Sc2InP3Se3S6 [P-1, triclinic], Sb incorporated on the Se sublattice, growth conditions giving the lowest defect formation energy by ML-r²SCAN+rVV10 with HSE06 band edges (remark: further charges may be stable) -> formation energy (charge +1, Fermi level at VBM) 0.86 eV
BeSc2Se4 [Fd-3m, cubic], Cl incorporated on the Se sublattice, growth conditions giving the lowest defect formation energy by ML-r²SCAN with HSE06 band edges (remark: further charges may be stable) -> formation energy (charge +1, Fermi level at VBM) -1.01 eV
LiScGa4S8 [Fddd, orthorhombic], H interstitial defect, growth conditions giving the lowest defect formation energy by ML-r²SCAN with HSE06 band edges (remark: further charges may be stable) -> formation energy (charge +1, Fermi level at VBM) -0.36 eV
Li2MgGe [P-43m, cubic], Mg antisite on the Li site, growth conditions giving the lowest defect formation energy by ML-r²SCAN with HSE06 band edges (remark: further charges may be stable) -> formation energy (charge +1, Fermi level at VBM) 0.12 eV
Y3ONS2 [C2/m, monoclinic], C incorporated on the N sublattice, growth conditions giving the lowest defect formation energy by ML-r²SCAN with HSE06 band edges (remark: further charges may be stable) -> formation energy (charge +1, Fermi level at VBM) 1.12 eV
GaN [P63mc, hexagonal], Li interstitial defect, growth conditions giving the lowest defect formation energy by ML-r²SCAN with HSE06 band edges (remark: further charges may be stable) -> formation energy (charge +1, Fermi level at VBM) -0.61 eV
La3CuSiS7 [P63, hexagonal], Br incorporated on the S sublattice, growth conditions giving the lowest defect formation energy by ML-r²SCAN with HSE06 band edges (remark: further charges may be stable) -> formation energy (charge +1, Fermi level at VBM) -0.82 eV
CsNaSe [P4/nmm, tetragonal], C incorporated on the Se sublattice, growth conditions giving the lowest defect formation energy by ML-r²SCAN+rVV10 with HSE06 band edges (remark: further charges may be stable) -> formation energy (charge +1, Fermi level at VBM) 2.04 eV
Ba3(AsO4)2 [R-3m], C on O's site, in the growth that favours it most by ML-r²SCAN with HSE06 band edges (remark: further charges may be stable) -> formation energy (charge +1, Fermi level at VBM) 1.58 eV
Li6NBr3 [Ibca], Pm on Li's site, in the growth that favours it most by ML-r²SCAN with HSE06 band edges (remark: further charges may be stable) -> formation energy (charge +1, Fermi level at VBM) 0.05 eV
Li2In2HgSN4 [P1, triclinic], S vacancy, growth conditions giving the lowest defect formation energy by ML-r²SCAN+rVV10 with HSE06 band edges (remark: further charges may be stable) -> formation energy (charge +1, Fermi level at VBM) 1.10 eV
ScOF [R-3m, rhombohedral], Hf incorporated on the Sc sublattice, growth conditions giving the lowest defect formation energy by ML-r²SCAN with HSE06 band edges (remark: further charges may be stable) -> formation energy (charge +1, Fermi level at VBM) -4.49 eV
Mg3ZnO4 [P-43m], Fe on Mg's site, in the growth that favours it most by ML-r²SCAN with HSE06 band edges (remark: further charges may be stable) -> formation energy (charge +1, Fermi level at VBM) -2.73 eV
CuZrO2 [R-3m, rhombohedral], Zr self-interstitial, growth conditions giving the lowest defect formation energy by ML-r²SCAN with HSE06 band edges (remark: further charges may be stable) -> formation energy (charge +1, Fermi level at VBM) 5.68 eV
MgCd4Te5 [R3m], Sb on Te's site, in the growth that favours it most by ML-r²SCAN+rVV10 with HSE06 band edges (remark: further charges may be stable) -> formation energy (charge +1, Fermi level at VBM) 1.12 eV
Bi2CuPuO6 [P21/c], Mg on Cu's site, in the growth that favours it most by ML-r²SCAN with HSE06 band edges (remark: further charges may be stable) -> formation energy (charge +1, Fermi level at VBM) -0.71 eV
HgGa4P4Se [R3m, rhombohedral], Ge incorporated on the P sublattice, growth conditions giving the lowest defect formation energy by ML-r²SCAN with HSE06 band edges (remark: further charges may be stable) -> formation energy (charge +1, Fermi level at VBM) 1.34 eV
LaGaO3 [R-3c], F on O's site, in the growth that favours it most by ML-r²SCAN with HSE06 band edges (remark: further charges may be stable) -> formation energy (charge +1, Fermi level at VBM) -2.57 eV
SrGaTaO5 [C2/c, monoclinic], W incorporated on the Ta sublattice, growth conditions giving the lowest defect formation energy by ML-r²SCAN with HSE06 band edges (remark: further charges may be stable) -> formation energy (charge +1, Fermi level at VBM) -2.68 eV
Zn3TlInSe6 [R3, rhombohedral], Tl antisite on the In site, growth conditions giving the lowest defect formation energy by ML-r²SCAN with HSE06 band edges (remark: further charges may be stable) -> formation energy (charge +1, Fermi level at VBM) 0.20 eV
Sr2CaP2 [Ibam, orthorhombic], H interstitial defect, growth conditions giving the lowest defect formation energy by ML-r²SCAN+rVV10 with HSE06 band edges (remark: further charges may be stable) -> formation energy (charge +1, Fermi level at VBM) 0.25 eV
MgTe [P63/mmc, hexagonal], F incorporated on the Te sublattice, growth conditions giving the lowest defect formation energy by ML-r²SCAN+rVV10 with HSE06 band edges (remark: further charges may be stable) -> formation energy (charge +1, Fermi level at VBM) 0.08 eV
GaAl2Sb3 [Cc, monoclinic], H interstitial defect, growth conditions giving the lowest defect formation energy by ML-r²SCAN+rVV10 with HSE06 band edges (remark: further charges may be stable) -> formation energy (charge +1, Fermi level at VBM) 1.50 eV
Ga3GdO6 [R-3, rhombohedral], O self-interstitial, growth conditions giving the lowest defect formation energy by ML-r²SCAN with HSE06 band edges (remark: further charges may be stable) -> formation energy (charge +1, Fermi level at VBM) 1.82 eV
MgRhOsO6 [P42nm, tetragonal], Mg vacancy, growth conditions giving the lowest defect formation energy by ML-r²SCAN with HSE06 band edges (remark: further charges may be stable) -> formation energy (charge +1, Fermi level at VBM) 2.76 eV
InSe [P63/mmc, hexagonal], Br incorporated on the Se sublattice, growth conditions giving the lowest defect formation energy by ML-r²SCAN+rVV10 with HSE06 band edges (remark: further charges may be stable) -> formation energy (charge +1, Fermi level at VBM) -0.05 eV
BaMg2Bi2 [P-3m1, trigonal], Ga incorporated on the Bi sublattice, growth conditions giving the lowest defect formation energy by ML-r²SCAN+rVV10 with HSE06 band edges (remark: further charges may be stable) -> formation energy (charge +1, Fermi level at VBM) 1.73 eV
Hf3GeO8 [P-43m], Co on Hf's site, in the growth that favours it most by ML-r²SCAN with HSE06 band edges (remark: further charges may be stable) -> formation energy (charge +1, Fermi level at VBM) 2.00 eV
BiAsO4 [P-1, triclinic], Sn incorporated on the Bi sublattice, growth conditions giving the lowest defect formation energy by ML-r²SCAN with HSE06 band edges (remark: further charges may be stable) -> formation energy (charge +1, Fermi level at VBM) -0.63 eV
BaAl2Ge2O8 feldspar, Ga incorporated on the Ge sublattice, growth conditions giving the lowest defect formation energy by ML-r²SCAN with HSE06 band edges (remark: further charges may be stable) -> formation energy (charge +1, Fermi level at VBM) 1.17 eV
Ga3LuN4 [Pbcm, orthorhombic], N antisite on the Lu site, growth conditions giving the lowest defect formation energy by ML-r²SCAN with HSE06 band edges (remark: further charges may be stable) -> formation energy (charge +1, Fermi level at VBM) 6.06 eV